| formula | symmetry | case | method | coherences' conductivity κC as a percentage of total lattice thermal conductivity |
|---|---|---|---|---|
| Li4Al3Ge3O12Cl | P-43n | at 300 K | ML-DFT-r2SCAN | 6 |
| BaHoSNiO6 | P1 | at 300 K | ML-r2SCAN+U | 12 |
| ordered ZnTe₀.₂₅Se₀.₅S₀.₂₅ | I4̄2m | T = 300 K | ML-DFT-r2SCAN | 1 |
| Th₂TiN₄ | Cmce | T = 300 K | ML-DFT-r2SCAN | 12 |
| SrCaTa2Nb2O12 | C2/c | at 300 K | ML-DFT-r2SCAN | 27 |
| Tl(TeO₃)F | P2₁/c | T = 300 K | ML-r2SCAN+rVV10 | 32 |
| BeGa₄Sb₄Se | R3m | T = 300 K | ML-r2SCAN+rVV10 | 0 |
| Cu₂ZnCS₄ | P1̄ | T = 300 K | ML-DFT-r2SCAN | 7 |
| ZnF₃ | P4₃32 | T = 300 K | ML-DFT-r2SCAN | 15 |
| MnCdNi₁₅Ag₂O₂₀ | P1 | T = 300 K | ML-r2SCAN+U | 9 |
| MgO₃ | I4̄3d | T = 300 K | ML-DFT-r2SCAN | 8 |
| Sr₂Hf₇O₁₆ | R3̄ | T = 300 K | ML-DFT-r2SCAN | 10 |
| CeGd3Si3S12 | R3c | at 300 K | ML-DFT-r2SCAN | 32 |
| MgNi₂O₃ | Cc | T = 300 K | ML-DFT-r2SCAN | 1 |
| GePSe | Pnna | T = 300 K | ML-r2SCAN+rVV10 | 2 |
| SrLaNiTaO₆ | Pc | T = 300 K | ML-r2SCAN+U | 12 |
| TaNbSi2N6 | Pm | at 300 K | ML-DFT-r2SCAN | 0 |
| Ca₅Ga₃O₁₅Br | P6₃cm | T = 300 K | ML-DFT-r2SCAN | 30 |
| CsNiTe | Pmma | T = 300 K | ML-r2SCAN+rVV10 | 8 |
| C₁₆H₁₂N₆O₂ | P2₁/c | T = 300 K | ML-DFT-r2SCAN | 17 |
| ordered CdSn₀.₅Si₀.₅Sb₂ | I4̄ | T = 300 K | ML-DFT-r2SCAN | 1 |
| Ba₃AlN₃ | P1̄ | T = 300 K | ML-DFT-r2SCAN | 22 |
| orthorhombic Ca₂Sn | - | T = 300 K | ML-DFT-r2SCAN | 9 |
| ordered Ca₀.₅Sr₀.₅Te | R3̄m | T = 300 K | ML-r2SCAN+rVV10 | 1 |